Machine-learning estimates, not calculations

Formula & Symmetry & Case & Method & Migration barrier [eV] \\
\hline
fluorite-type CaF$_{2}$ & No. 225 & migration of the Au interstitial, +3 charge state & surrogate DFT (r2SCAN) & 2.13 \\
SiC & P63mc & Bi migration by the vacancy mechanism, 4H, on Si's site, paired with a vacancy of Si, charge -1 & ML-hybrid DFT (HSE06) & 4.55 \\
wurtzite GaN & No. 186 & Vac$_{\mathrm{N}}$-mediated Te$_{\mathrm{N}}$ diffusion, +2 charge state & ML-hybrid DFT (HSE06) & 4.5 \\
anatase TiO$_{2}$ & No. 141 & migration of the Sn interstitial, +2 charge state & ML-estimated DFT (r2SCAN) & 1.19 \\